# Properties predicted by machine learning

According to an ML model of a dielectric-dependent hybrid with spin–orbit coupling, the junction between LaSc₀.₂₅In₀.₇₅O₃ and SrHf₀.₇₅Sn₀.₂₅O₃, pseudomorphic on La₀.₅Bi₀.₅LuO₃(001) (remark: this method failed a lab check) has a valence-band edge of LaSc₀.₂₅In₀.₇₅O₃ above that of SrHf₀.₇₅Sn₀.₂₅O₃ of 0.64 eV. At the ML model of a dielectric-dependent hybrid with spin–orbit coupling level, the junction between Ca₀.₅Pb₀.₅ZrO₃ and Ba₀.₅Sr₀.₅TiO₃, pseudomorphic on Ca₀.₅Pb₀.₅ZrO₃(001) (remark: this method failed a lab check) shows a valence-band edge of Ca₀.₅Pb₀.₅ZrO₃ above that of Ba₀.₅Sr₀.₅TiO₃ of 0.59 eV. At the ML model of a dielectric-dependent hybrid with spin–orbit coupling level, the junction between LaIn₀.₅Y₀.₅O₃ and La₀.₅Y₀.₅ScO₃, pseudomorphic on Sr₀.₅Ca₀.₅HfO₃(001) (remark: this method failed a lab check) shows a valence-band edge of LaIn₀.₅Y₀.₅O₃ above that of La₀.₅Y₀.₅ScO₃ of 0.00 eV. At the ML model of a dielectric-dependent hybrid with spin–orbit coupling level, the junction between K₀.₅Ag₀.₅TaO₃ and LaAl₀.₅Y₀.₅O₃, pseudomorphic on LaInO₃(001) (remark: this method failed a lab check) shows a valence-band edge of K₀.₅Ag₀.₅TaO₃ above that of LaAl₀.₅Y₀.₅O₃ of 0.30 eV. At the ML model of a dielectric-dependent hybrid with spin–orbit coupling level, the junction between Ca₀.₅Pb₀.₅TiO₃ and NaTa₀.₇₅Nb₀.₂₅O₃, pseudomorphic on SrTiO₃(001) (remark: this method failed a lab check) shows a valence-band edge of Ca₀.₅Pb₀.₅TiO₃ above that of NaTa₀.₇₅Nb₀.₂₅O₃ of 1.59 eV. At the ML model of a dielectric-dependent hybrid with spin–orbit coupling level, the junction between β-Al₀.₂₅In₀.₅Ga₁.₂₅O₃ and β-Al₁.₂₅Ga₀.₇₅O₃, pseudomorphic on β-AlGaO₃(2̄01) (remark: this method failed a lab check) shows a valence-band edge of β-Al₀.₂₅In₀.₅Ga₁.₂₅O₃ above that of β-Al₁.₂₅Ga₀.₇₅O₃ of 0.76 eV. According to an ML model of a dielectric-dependent hybrid with spin–orbit coupling, the junction between β-Al₀.₇₅In₀.₂₅GaO₃ and β-Al₀.₅In₀.₂₅Ga₁.₂₅O₃, pseudomorphic on β-In₀.₂₅Ga₁.₇₅O₃(010) (remark: this method failed a lab check) has a valence-band edge of β-Al₀.₇₅In₀.₂₅GaO₃ above that of β-Al₀.₅In₀.₂₅Ga₁.₂₅O₃ of -0.08 eV. At the ML model of a dielectric-dependent hybrid with spin–orbit coupling level, the junction between β-Al₀.₇₅Ga₁.₂₅O₃ and β-In₀.₅Ga₁.₅O₃, pseudomorphic on β-Al₀.₂₅Ga₁.₇₅O₃(001) (remark: this method failed a lab check) shows a valence-band edge of β-Al₀.₇₅Ga₁.₂₅O₃ above that of β-In₀.₅Ga₁.₅O₃ of -0.21 eV. According to an ML model of a dielectric-dependent hybrid with spin–orbit coupling, NaSbO3/LaAl0.5Sc0.5O3 on AgSbO3(001) (remark: this method failed a lab check) has a valence-band edge of NaSbO₃ above that of LaAl₀.₅Sc₀.₅O₃ of -0.75 eV. According to an ML model of a dielectric-dependent hybrid with spin–orbit coupling, the junction between Ba₀.₅Pb₀.₅SnO₃ and KTaO₃, pseudomorphic on NaNbO₃(001) (remark: this method failed a lab check) has a valence-band edge of Ba₀.₅Pb₀.₅SnO₃ above that of KTaO₃ of 0.58 eV. At the ML model of a dielectric-dependent hybrid with spin–orbit coupling level, the junction between BaHf₀.₅Ti₀.₅O₃ and KTa₀.₅Sb₀.₅O₃, pseudomorphic on KNbO₃(001) (remark: this method failed a lab check) shows a valence-band edge of BaHf₀.₅Ti₀.₅O₃ above that of KTa₀.₅Sb₀.₅O₃ of 0.42 eV. According to an ML model of a dielectric-dependent hybrid with spin–orbit coupling, the junction between β-Al₀.₇₅In₀.₅Ga₀.₇₅O₃ and β-Ga₂O₃, pseudomorphic on β-Al₀.₂₅In₀.₂₅Ga₁.₅O₃(010) (remark: this method failed a lab check) has a valence-band edge of β-Al₀.₇₅In₀.₅Ga₀.₇₅O₃ above that of β-Ga₂O₃ of 0.02 eV.